Estimates, from a fitted model

For each compound: ML-estimated band gap [eV]; ML-estimated volume per atom [Å³]; ML-estimated static dielectric constant; ML-estimated total thermal conductivity [W/(m K)]
CaSi$_{6}$O$_{8}$, 3.9, 13.91, 8.0, 4.19
Rb$_{4}$MgF$_{6}$, 9.7, 18.84, 6.3, 1.16
Gd$_{2}$TbCrO$_{6}$, 3.2, 12.69, 19.1, 2.46
ZnAlPTe, 2.2, 23.9, 10.3, 8.6
SmSi₆N₉, 4.4, 11.39, 12.0, 8.5
BaPr$_{2}$MgO$_{5}$, 4.6, 14.90, 23.4, 1.81
Sr$_{2}$NiO$_{3}$, 2.0, 14.42, 12.1, 3.50
TeS, 1.4, 27.7, 18.6, 1.91
NaYbP$_{4}$O$_{12}$ (space group C2/c), 4.2, 12.79, 6.8, 3.40
Cd$_{0.9}$Ga$_{0.1}$O, 2.6, 13.56, 15.9, 4.49
In1.93Ga0.07CuS3.5, 1.5, 21.9, 12.3, 2.35
Zn$_{0.01}$Ga$_{0.97}$P$_{0.99}$Se$_{0.03}$, 2.3, 20.4, 11.3, 36.0
Cd$_{3}$SbAsS$_{3}$, 1.5, 24.6, 17.5, 0.99
CsSn$_{0.9}$Ge$_{0.1}$Br$_{3}$, 1.8, 38.4, 28.0, 0.472
TeI2 (space group P-3m1), 1.5, 40.1, 13.6, 0.91
K$_{2}$PbTa$_{2}$O$_{7}$, 3.5, 14.38, 81, 1.93
Zn$_{0.86}$Ba$_{0.14}$Se, 2.6, 24.0, 10.7, 1.34
Hg$_{0.8}$Ca$_{0.2}$Al$_{2}$S$_{4}$, 3.1, 22.4, 10.9, 1.06
SrEr2Si3O10 (space group P21/m), 7.0, 12.89, 9.0, 2.02
Ni0.85Nb0.05V1.95Se4, 0.34, 17.88, 20.3, 2.40
LiNbN$_{2}$, 1.8, 10.52, 73, 7.6
GaAgSe0.75S1.25, 2.3, 22.4, 9.1, 0.72
KTi1.95Mn0.05BiO6, 3.2, 12.69, 124, 1.75
LiAlS2, 4.8, 19.69, 6.7, 10.4